Fe3CoSi4 (P1) by ML-r²SCAN -> ρλ along the worst axis 111 ×10⁻¹⁶ Ω m²
ScCrPt (P-62m) by ML-r²SCAN -> reflectivity for light of wavelength 550 nm 49.5 %
Sc3Cu2Ga3 (Cmcm) by ML-r²SCAN -> Im ε_inter at ħω = 1.5 eV 21.8
Ba5Sb4 (100) (Cmce), from the bulk band edges by ML-r²SCAN+rVV10 -> CBM depth below vacuum 3.74 eV
CsAgHfTeSe2 (Cmcm), neutral Ag vacancy by ML-HSE -> change in total supercell magnetisation on introducing a vacancy 0.009 μB
Ba3Np2VO9 (P-3m1) by ML-r²SCAN+U -> m_e* along c 8.2 mₑ
BaMgO2 (Cmcm), (010) surface, from the bulk band edges by ML-HSE -> CBM depth below vacuum 0.32 eV
TiMn2InPAu2 (P-62m) by ML-r²SCAN -> Im ε_inter at ħω = 2 eV 20.1